Estimates for ideal, clean interfaces

Compound	Method	Remark	Work of separation [J/m²]
TiAl(001) on a Na(110) substrate	ML-estimated r2SCAN+rVV10	-	1.19
Ti$_{2}$GaC(0001) on a PdCu$_{3}$(100) substrate	ML-estimated r2SCAN+rVV10	-	4.66
SrGd$_{2}$O$_{4}$(100) on a BAs(111)A substrate	ML-estimated r2SCAN+rVV10	-	0.73
Sr(001) coating on TiO2-ended BaTiO$_{3}$(001) (cubic perovskite structure)	ML-estimated r2SCAN+rVV10	this method failed a lab check: a work of adhesion's change between two substrates	2.19
Pbam Y4C5(100) on Pm-3m NdHg(110)	ML-estimated r2SCAN+rVV10	-	1.58
Rh$_{2}$S$_{3}$(010) on a Rh$_{2}$O$_{3}$(001) substrate	ML-estimated r2SCAN+rVV10	-	1.67
Pm-3m AuZn(111) on Amm2 BaTiO3(010)	ML-estimated r2SCAN+rVV10	this method failed a lab check: work of separation	1.01
Cu(111) on a ThN(100) substrate	ML-estimated r2SCAN+rVV10	-	2.37
TiO(001) on a Nb$_{21}$S$_{8}$(110) substrate	ML-estimated r2SCAN+rVV10	-	3.05
Ti$_{4}$O$_{5}$(001) on a Mg(0001) substrate	ML-estimated r2SCAN+rVV10	-	1.04
Nb$_{2}$B$_{3}$(111) on a Nb$_{2}$Se$_{3}$(10$\bar{1}$) substrate	ML-estimated r2SCAN+rVV10	-	1.32
RuAl(110) on a CuGaTe$_{2}$(110) substrate	ML-estimated r2SCAN+rVV10	this method failed a lab check: work of separation	1.9